Formula & Symmetry & Theory & Lowest plasma frequency [eV] \\
\hline
Au6Zn8Te & R-3 & ML-r²SCAN & 4.32 \\